Machine-learning estimates, not calculations

compound, method, remark, ideal work of separation [J m-2]
tetragonal strontium hydride chloride (001) covered by cubic SrPd₂(100), ML-predicted r2SCAN+rVV10, this method failed a lab check: work of separation, 0.6
trigonal Ti₆O(101̄0) covered by CsCl-type SmRh(110), ML-predicted r2SCAN+rVV10, -, 3.4
rhombohedral RbHoO₂(101̄1) covered by hcp osmium(101̄0), ML-predicted r2SCAN+rVV10, this method failed a lab check: work of separation, 0.8
Fm-3m Ni(111) on P63/mcm Y5Ge3(10-10), ML-predicted r2SCAN+rVV10, -, 3.5
orthorhombic SrCaGe(100) covered by α-ThSiO₄(110), ML-predicted r2SCAN+rVV10, -, 0.8
cubic YbHg(110) covered by orthorhombic Y₄C₅(010), ML-predicted r2SCAN+rVV10, -, 2.1
hexagonal NbAu₂(101̄0) covered by tetragonal Mn₂Au(110), ML-predicted r2SCAN+rVV10, -, 3.5
orthorhombic Ba₂ZnSb₂(110) covered by tetragonal copper zinc germanium selenide (101), ML-predicted r2SCAN+rVV10, -, 1
F-43m BAs(100) on Cmmm CdUO4(010), ML-predicted r2SCAN+rVV10, -, 1.4
kagome CoSn(101̄0) covered by oP₁₀-CrB₄(100), ML-predicted r2SCAN+rVV10, -, 4.1
tetragonal Pd₄Se(001) covered by fcc copper(110), ML-predicted r2SCAN+rVV10, -, 3.6
W(110) on MoO2(−101) (tugarinovite structure), ML-predicted r2SCAN+rVV10, "this method has passed no lab check, and failed one on pairs that react", 3.2
chalcopyrite magnesium germanium phosphide (101) covered by rhombohedral strontium cyanamide (112̄0), ML-predicted r2SCAN+rVV10, -, 1.2
P6422 TaSi2(10-10) on P-3m1 PtSe2(0001), ML-predicted r2SCAN+rVV10, -, 1.3
tetragonal Ta₃B₂(110) covered by fcc aluminum(111), ML-predicted r2SCAN+rVV10, -, 4.2
cubic aluminum arsenide (100) covered by fcc palladium(111), ML-predicted r2SCAN+rVV10, this method failed a lab check: work of separation, 3.2
cementite-type Cr₃C(010) covered by tetragonal CoPt(101), ML-predicted r2SCAN+rVV10, -, 5.5
hexagonal Y₅Ge₃(101̄0) covered by α-Ti₃SiC₂(0001), ML-predicted r2SCAN+rVV10, -, 3.2
γ-Sr₂GeSe₄(100) covered by rhombohedral Bi₄Se₃(0001), ML-predicted r2SCAN+rVV10, this method failed a lab check: work of separation, 0.3
tetragonal cobalt distannide (100) covered by cubic AuZn(100), ML-predicted r2SCAN+rVV10, -, 2
calcium zirconate (001) (orthorhombic perovskite type)/strontium(001) interface, ML-predicted r2SCAN+rVV10, this method failed a lab check: a work of adhesion's change between two substrates, 0.8
tetragonal Sr₃Ti₂O₇(001) covered by B2 HoMg(100), ML-predicted r2SCAN+rVV10, this method failed a lab check: work of separation, 2.4
orthorhombic Li₂PdO₂(001) covered by hexagonal ruthenium(0001), ML-predicted r2SCAN+rVV10, this method failed a lab check: work of separation, 1.3
Pm-3m PdCu3(110) on P-3m1 SrMg2N2(0001), ML-predicted r2SCAN+rVV10, this method failed a lab check: work of separation, 1.8